Rough figures, taken from calculations and perturbed at random

| Formula | Symmetry | Case | Theory | Remark | Result |
|---|---|---|---|---|---|
| zinc-blende GaP | - | N_P-V_Ga pair | approximate HSE06 | N_P–v_Ga can rearrange into a lower defect; v_Ga can rearrange into a lower defect | binding energy of the neutral pair -0.28 eV |
| wurtzite AlN | - | Hf on Al's site next to a vacancy of Al | approximate HSE06 | v_Al can rearrange into a lower defect | binding energy (Fermi level at the conduction band's bottom) 1.12 eV |
| Y2O3 | Ia-3 | S_O with a neighbouring V_O in charge state +2, bixbyite | approximate HSE06 | - | migration barrier (in all three dimensions) 2.83 eV |
| SiC | - | Co interstitial [+1], 4H, unpaired electrons: 2 | approximate r2SCAN | - | kinetic barrier to long-range diffusion (within the (0 0 1) plane) 2.2 eV |